Approximate values: calculated results with some random noise added.

Going by approximate HSE06, the binding energy (positive if they attract) (N_O(-1) + v_O(-2) → N_O–v_O(-3)) for N on O's site next to a vacancy of O in HfSiO4 (I41/amd) should be about -0.3 eV.
The segregation energy at the deepest site that approximate r2SCAN assigns to Zn in Ag at 550 K is about -0.6 eV.
In approximate r2SCAN, the migration barrier (in all three dimensions) associated with interstitial Cl diffusion in CdTe (q = -1) is about 0.64 eV.
For the H–C complex (H_i–C_N) in GaN, the binding energy (positive if they attract) (between neutral defects) at the approximate HSE06 level of theory is 3.95 eV.
The approximate HSE06 value of the binding energy (positive if they attract) (Zn_Sn(-2) + Zn_Sn(-1) → Zn_Sn–Zn_Sn(-3)) for the Zn–Zn complex (Zn_Sn–Zn_Sn) in rutile SnO2 is about 0.15 eV.
The approximate r2SCAN prediction for the segregation energy (from the interior of Si0.5Ge0.5) of an interstitial fluorine impurity at the film-substrate interface of Si0.5Ge0.5 on Si(111) (incorporated dose: 0.65x10^14 at/cm2) (remark: the alloy is an ordered stand-in) is 0.08 eV.
For LaOCl on HfSeS, the approximate r2SCAN+rVV10 with HSE06 band edges electron barrier from the lower sheet into the upper is about 2.71 eV.
In approximate HSE06 + spin-orbit coupling, the shift of the electron barrier associated with Ga substituting for Ge in the amorphous layer at the Ti0.50(Si,Ge)0.50/Si0.5Ge0.5 interface (site 3, coordinated by 5 Ti, 1 Ge and 1 Si, sample 13) is 0.0 eV.
We report the approximate r2SCAN with HSE06 band edges electron barrier for ScIn3 on O-terminated diamond(111) (remark: this method failed its lab check) as about 4.09 eV.
Entry for interstitial Cu diffusion in garnet Y3Al5O12 (q = +1): approximate r2SCAN migration barrier (in all three dimensions) = 0.06 eV.
Using approximate PBE0, we find that the binding energy (positive if they attract) (N_B(0) + v_B(-3) → N_B–v_B(-3)) for the vacancy–N complex (Vac_B–N_B) in h-BN (P6_3/mmc) (remark: the host may rearrange around N_B–v_B(-3); N_B–v_B(-3) may not be converged; v_B(-3) may not be converged; v_B can rearrange into a lower defect) is about 0.88 eV.
Method: approximate HSE06; property: energy relative to the main interface site (in place of Ge, in the first atomic layer of Si0.75Ge0.25); structure: an interfacial As_Ge or As_Si defect in the Si0.75Ge0.25/Si(110) heterostructure (incorporated dose: 1.19x10^14 at/cm2) (remark: the alloy is an ordered stand-in); value: about 0.0 eV.
Our approximate dielectric-dependent hybrid + spin-orbit coupling estimate of the hole barrier from the first layer into the second for the interface of β-Al0.75In0.25GaO3 with β-Ga2O3 on β-Ga2O3(010) (remark: this method failed a lab check: barrier for holes) is 0.35 eV.
The short answer is that the approximate r2SCAN solute-vacancy binding energy (positive if they attract) for Ru migration by the vacancy mechanism in Nb (Im-3m, bcc, on Nb's site, paired with a vacancy of Nb) is about 0.19 eV.
Going by approximate HSE06, the top of the highest hop in which the guest moves for Vac_Al-mediated Si_Al diffusion in corundum Al2O3 (q = -2) should be 2.63 eV.
For Zn in place of Ge or Si at the interface of Ge on Si(001) (1.69×10¹⁴ per cm²), the segregation energy (from the interior of Si) expected from approximate HSE06 is about -0.90 eV.
The approximate r2SCAN functional places the segregation energy (from the interior of In0.5Al0.5P) for the Te-on-P substitutional defect at the interface of In0.5Al0.5P on (001)-oriented In0.5Ga0.5P (incorporated dose: 0.78x10^14 at/cm2) at -0.1 eV.
